ML-r2SCAN predicts that Ni3Ga6Sc12MgSr2 in P1, triclinic has a fraction of daylight transmitted by a 10-nm-thick film of 27.0 %.

ML-r2SCAN predicts that ZrV2Si in Cmcm, orthorhombic has a fraction of daylight transmitted by a 10-nm-thick film of 20.6 %.

ML-r2SCAN gives Pd4ON in I4_1md, tetragonal a fraction of daylight transmitted by a 10-nm-thick film of 32.6 %.

ML-r2SCAN predicts that Gd2In in Pnma has a fraction of daylight transmitted by a 10-nm-thick film of 29.5 %.

ML-r2SCAN gives GaSn3La2 in P3m1, trigonal a fraction of daylight transmitted by a 10-nm-thick film of 24.5 %.

ML-r2SCAN predicts that Ga2Co3Ca in P6/mmm, hexagonal has a fraction of daylight transmitted by a 10-nm-thick film of 29.4 %.

ML-r2SCAN gives Zn2Rh3Nb in P4/mmm, tetragonal a fraction of daylight transmitted by a 10-nm-thick film of 19.3 %.

ML-r2SCAN predicts that BiMn4GeN2 in P-6m2, hexagonal has a fraction of daylight transmitted by a 10-nm-thick film of 25.6 %.

ML-r2SCAN+rVV10 predicts that Bi2Se in P-3m1 has a fraction of daylight transmitted by a 10-nm-thick film of 11.3 %.

ML-r2SCAN predicts that NiMg3Sr in P2_1/m, monoclinic has a fraction of daylight transmitted by a 10-nm-thick film of 30.1 %.

ML-r2SCAN gives Ca2Ir2Ga in Immm a fraction of daylight transmitted by a 10-nm-thick film of 34.1 %.

ML-r2SCAN gives Fe2WAs4 in R3c, rhombohedral a fraction of daylight transmitted by a 10-nm-thick film of 21.9 %.

ML-r2SCAN gives ZrCu3Ga in Cmcm a fraction of daylight transmitted by a 10-nm-thick film of 34.1 %.

ML-r2SCAN predicts that Fe5In4Ca3SiGe4 in Immm, orthorhombic has a fraction of daylight transmitted by a 10-nm-thick film of 24.6 %.

ML-r2SCAN predicts that CrPd3Ca2As4 in P-4m2, tetragonal has a fraction of daylight transmitted by a 10-nm-thick film of 41.6 %.

ML-r2SCAN predicts that Ti3S4 in I-43d, cubic has a fraction of daylight transmitted by a 10-nm-thick film of 55.2 %.